Surrogate-model predictions

tetragonal strontium titanium trioxide [I4/mcm], Be(Sr)–Sc(Ti) complex by ML-estimated hybrid DFT (HSE06) => binding energy Eb (positive means attraction) for neutral pair from neutral constituents 0.33 eV